# Neural-network predictions

Within ML-r²SCAN+rVV10, amorphous La49Si43Al8 oxynitride with 37% N (remark: a learned potential made the glass) is found to have a Young's modulus of 96 GPa.